Compound  Space group  Case  Method  Remark  Result
interface between Ta(110) and Hf-terminated SrHfO$_3$(101) (orthorhombic perovskite type)  -  -  ML-r²SCAN+rVV10  this method failed a lab check  interfacial work of separation 1.98 J/m²
a-SiO$_2$/a-HfO$_2$ interface with Ti–Th oxide interlayer (cation ratio 75:25)  -  -  ML-r²SCAN  a learned potential made the glass; this method failed a lab check; the HfO2 is largely crystalline  ΔV$_{th}$ -0.137 V
Nd$_{10}$S$_{19}$  P4$_2$/n, no. 86  S-site Cl  ML-HSE  further charges may be stable; 4f levels left out  donor level (+1/0) above E$_v$ 1.19 eV
SrGa$_2$S$_4$  Fddd, no. 70  interstitial H atom  an ML model of the study of a defect (r²SCAN, against HSE06's band edges)  further charges may be stable  E$_f$(defect) at E$_F$ = (E$_V$ + E$_C$)/2 for the most favorable chemical potentials 1.81 eV
HoMg$_2$Mn$_2$H$_4$  Pbam, no. 55  -  ML-r²SCAN  -  K$_0$ 66 GPa
ScSb on a 6H-SiC(0001) substrate  -  -  ML-r²SCAN  -  interfacial energy per unit area (γ$_{int}$) 1.60 J/m²
Cr$_2$Mo$_3$O$_{12}$  Pbcn, no. 60  -  ML-r²SCAN+U and HSE06  -  static ε$_r$ 6.8
interface between Ce(001) and Ti-terminated Ti$_2$SC(0001) (211 MAX type)  -  -  ML-r²SCAN+rVV10  this method failed a lab check  interfacial work of separation 3.02 J/m²